# Learned estimates of DFT results

Mn2Te3S (Pm)
functional: ML-r2SCAN+rVV10
states at Fermi level: 0.370 per eV per atom